Estimates, from a fitted model

For each compound: ML-estimated band gap [eV]; ML-estimated high-frequency permittivity
Cr₁.₉Rh₀.₁Se₃ is 0.65, 13.5
cubic Rb₁.₇₇Cs₀.₂₃TeBr₆ [Fm-3m] is 2.05, 4.36
Zn₂NaCd₃O₅ is 2.51, 4.17
SiPIr is 1.19, 15.6
Zn₀.₇₃Hg₀.₂₇Se is 1.43, 6.9
AuBrS is 1.88, 6.4
ScCu₀.₉₇Ni₀.₀₃S₂ is 1.81, 8.1
Cs4ZnW3O12 is 4.76, 3.01
BaSbSe₃ is 1.38, 8.6
K0.5Rb1.5Zn3SnAs4 is 0.72, 9.6
NaSmSe₃ is 1.60, 6.8
Mn₂Al₃P₃S₂O₂₀ is 6.24, 2.48
Ni₂SiS₄ is 1.49, 8.0
Na₀.₇₃Ag₀.₂₇Al₅S₈ is 3.44, 4.72
Rb2BaGeS4 is 3.70, 4.00
Te₀.₉₉Pb₀.₀₁O₂ is 3.52, 5.2